However they are worded, all statements below give machine-learned estimates of the named method's results, not calculations or measurements. Some random noise has been added.

The short answer is that the ML-predicted r2SCAN segregation energy (energy change on moving the dopant from inside the semiconductor to its most stable interface site) for Ta at an interstitial site at the interface that Si(001) forms with ZrGe2 (remark: an idealized interface) is -1.62 eV.
The table lists the ML-predicted HSE06 cumulative binding energy for the vacancy-centred Ga3SnV cluster in Ge (Fd-3m) (remark: all defects neutral) as about 2.4 eV.
Question: For Ga on the Ge sublattice in the interfacial region of V3Rh/Ge(111) (remark: an idealized interface), what is the segregation energy (negative when the best interface site is more stable than a site inside the semiconductor) in ML-predicted r2SCAN? Answer: -0.58 eV.
Q: What is the ML-predicted r2SCAN interface segregation energy (lowest-energy interface site minus semiconductor bulk site) for the Hf/SiGe(001) heterointerface hosting a substitutional Mg atom (remark: an idealized interface)? A: -2.79 eV.
The ML-predicted r2SCAN functional places the interfacial work of separation (both surfaces relaxed, impurity retained by the one that binds it more strongly) for PtCoO2(01-12) (delafossite structure) coated with Ni(001), with H at 5.1 atoms per nm² at the boundary (remark: not checked against measurements) at 2.3 J/m².
For an interface between Ta5Si3 and Si(111) containing Sn on the Si sublattice (remark: an idealized interface), ML-predicted r2SCAN gives the bulk-to-interface segregation energy as about 0.0 eV.
